1. GaSmSrO<sub>4</sub> (Pna2<sub>1</sub>): ML-r2SCAN electron effective mass m* 0.47 m₀
2. Ra2Hf2V3Po9As3Se6 (C2/m): ML-r²SCAN+rVV10 electron effective mass m* 0.74 m₀
3. Ce2SCl4 (C2/c): ML-r²SCAN+U+rVV10 electron effective mass m* 46 m₀
4. PaK<sub>2</sub>NaS<sub>4</sub> (P2/m): ML-r²SCAN+rVV10 electron effective mass m* 9.0 m₀
5. GaCsOS (P2<sub>1</sub>/c): ML-r2SCAN electron effective mass m* 0.35 m₀
6. C<sub>13</sub>H<sub>10</sub>ClSbO<sub>2</sub> (P-1): ML-r²SCAN+rVV10 electron effective mass m* 5.4 m₀
7. Cd<sub>3</sub>PtO<sub>8</sub>B<sub>2</sub> (C2/m): ML-r2SCAN electron effective mass m* 2.75 m₀
8. PuScBa<sub>2</sub>O<sub>6</sub> (Fm-3m): ML-r²SCAN+U electron effective mass m* 20.4 m₀
9. BeSr<sub>2</sub>Si<sub>2</sub>O<sub>7</sub> (P-42<sub>1</sub>m): ML-r2SCAN electron effective mass m* 0.48 m₀
10. MnMg<sub>2</sub>SrSe<sub>4</sub> (Cmcm): ML-r2SCAN electron effective mass m* 0.81 m₀
11. Mo<sub>3</sub>Zn<sub>2</sub>Cs<sub>2</sub>O<sub>12</sub> (P2<sub>1</sub>/c): ML-r2SCAN electron effective mass m* 11.6 m₀
12. CoNpSeCl<sub>2</sub> (P-1): ML-r²SCAN+rVV10 electron effective mass m* 7.4 m₀
13. BiP2O6F (P21): ML-r²SCAN+rVV10 electron effective mass m* 1.58 m₀
14. HfSc<sub>2</sub>O<sub>5</sub> (Cmcm): ML-r2SCAN electron effective mass m* 1.38 m₀
15. Na2In2O3 (C2/m): ML-r2SCAN electron effective mass m* 0.33 m₀
16. MnOH<sub>2</sub> (P2<sub>1</sub>/c): ML-r²SCAN+U electron effective mass m* 0.45 m₀
17. Ca<sub>2</sub>SrBaAs<sub>4</sub>O<sub>14</sub> (P-1): ML-r2SCAN electron effective mass m* 0.52 m₀
18. Y2Mg6P3N3 (R-3): ML-r2SCAN electron effective mass m* 0.73 m₀
19. GeCrP<sub>2</sub>O<sub>8</sub> (P2<sub>1</sub>/m): ML-r²SCAN+U electron effective mass m* 0.96 m₀
20. TaZnO<sub>3</sub> (P-1): ML-r²SCAN+rVV10 electron effective mass m* 0.84 m₀
21. Zn<sub>4</sub>Mg<sub>2</sub>P<sub>2</sub>I<sub>3</sub>Cl<sub>3</sub> (R-3): ML-r²SCAN+rVV10 electron effective mass m* 0.33 m₀
22. SnCu<sub>2</sub>SeTe<sub>2</sub> (Cmc2<sub>1</sub>): ML-HSE06 + SOC electron effective mass m* 0.166 m₀
23. CaSrTeSe (P4/nmm): ML-r²SCAN+rVV10 electron effective mass m* 0.39 m₀
24. TlI4 (P21/c): ML-r²SCAN+rVV10 electron effective mass m* 1.70 m₀
25. C<sub>12</sub>H<sub>20</sub>CoN<sub>10</sub>O<sub>6</sub> (P-1): ML-r²SCAN+rVV10 electron effective mass m* 19.8 m₀
26. La<sub>3</sub>K<sub>2</sub>B<sub>8</sub>AtO<sub>21</sub> (Pc): ML-r2SCAN electron effective mass m* 4.1 m₀
27. SnIn<sub>12</sub>Hf<sub>2</sub>Na<sub>3</sub>I<sub>21</sub>F<sub>11</sub> (P1): ML-r2SCAN electron effective mass m* 3.3 m₀
28. AgLaMgSe<sub>3</sub> (P2<sub>1</sub>/m): ML-r²SCAN+rVV10 electron effective mass m* 0.52 m₀
29. Al<sub>3</sub>Sr<sub>3</sub>SbGe<sub>2</sub>O<sub>14</sub> (P321): ML-r2SCAN electron effective mass m* 0.45 m₀
30. NiAg<sub>2</sub>PS<sub>4</sub> (P2<sub>1</sub>2<sub>1</sub>2<sub>1</sub>): ML-r2SCAN electron effective mass m* 5.1 m₀
31. W<sub>2</sub>NiO<sub>7</sub> (Pa-3): ML-r²SCAN+U electron effective mass m* 5.4 m₀
32. CdGe<sub>2</sub>B<sub>4</sub>PbO<sub>12</sub> (R-3): ML-r2SCAN electron effective mass m* 0.92 m₀